Estimates, from a fitted model

# ML-estimated thermionic work function [eV]; ML-estimated polycrystalline bulk modulus [gigapascals]; ML-estimated Debye θ [kelvin]; ML-estimated volume per atom [Å³/atom]; ML-estimated enthalpy of formation [eV/atom]
CsGe2Os2 is 1.85, 51, 185, 24, -0.04
Ti2W intermetallic is 3.87, 153, 270, 16.6, -0.02
cesium selenide (Cs2Se) is 2.35, 13.8, 114, 44, -1.3
AsTeF is 5.22, 22.4, 172, 24, -0.9
SnAs2S6 is 5.13, 18.9, 209, 24, -0.25
RbCOP is 3.45, 15.3, 182, 23, -0.9
tantalum tin zinc telluride (Ta2Sn0.4Zn0.6Te4) is 4.66, 60, 177, 27, -0.48
Zr0.94Hf0.06 intermetallic is 3.84, 93, 268, 23, -0.07
SO [P4_2/mmc] is 5.29, 9.7, 209, 19.6, -0.8
PtYb2 is 2.63, 62, 162, 26, -0.9
La0.68Mn0.32B6 is 3.29, 193, 825, 9.4, -0.43
Ta4.5315Ni0.2385S4 is 4.81, 138, 295, 17.8, -1.0
Cs2I6Se [Fm-3m] is 5.07, 12.5, 103, 43, -0.77
MnPdSiO4 is 5.22, 117, 437, 11.7, -2.2
HfCoAs is 4.10, 176, 374, 14.9, -0.8
WS3O6 is 5.53, 20.6, 232, 16.2, -1.3